ML-DFT-r2SCAN predicts that trigonal OsF$_3$ (P321, #150) (300 K) has a four phonon percent of heat carrying phonons scattering of 9.
ML-DFT-r2SCAN predicts that monoclinic In$_2$Ag$_5$NaGe$_2$O$_{10}$ (C2/m, #12) (300 K) has a four phonon percent of heat carrying phonons scattering of 18.
ML-r2SCAN+U predicts that rhombohedral lead fluorosilicate (R$\bar{3}$, #148) (300 K) has a four phonon percent of heat carrying phonons scattering of 25.
ML-r2SCAN+U gives tetragonal VCrBi$_2$O$_8$ (I$\bar{4}$, #82) (300 K) a four phonon percent of heat carrying phonons scattering of 14.
ML-DFT-r2SCAN predicts that cubic ScMn$_2$Ge$_3$S$_8$ (F$\bar{4}$3m, #216) (300 K) has a four phonon percent of heat carrying phonons scattering of 8.
ML-r2SCAN+rVV10 predicts that orthorhombic Mg$_7$SrSb$_6$ (Cmce, #64) (300 K) has a four phonon percent of heat carrying phonons scattering of 12.
ML-DFT-r2SCAN gives hexagonal WTiZnSr$_3$O$_9$ (P6$_3$mc, #186) (300 K) a four phonon percent of heat carrying phonons scattering of 16.
ML-DFT-r2SCAN gives monoclinic Ba$_2$LaB$_2$O$_6$F (P2$_1$/m, #11) (300 K) a four phonon percent of heat carrying phonons scattering of 22.